Estimates, from a fitted model

For each compound: ML-estimated hardness [GPa]; ML-estimated modulus of compression [gigapascals]; ML-estimated Hill shear modulus [GPa]
monoclinic Ge₀.₂NaSi₀.₈ (C2/c, #15), 2.36 25.5 13.3
Cr₂SiGa, 6.8 132 77
Rb₃Ga₄As₃P₂, 3.66 33.9 20.6
ytterbium ruthenium silicide (YbRu₂Si₂), 8.7 152 68
Zr2B4H7C5, 7.2 61 47.3
intermetallic Sm₄Mg₃Fe₂, 2.45 50.1 20.7
Cs₃Pb₂I₂Cl₉, 0.66 11.8 6.0
osmium germanide (Os₃Ge), 9.2 315 115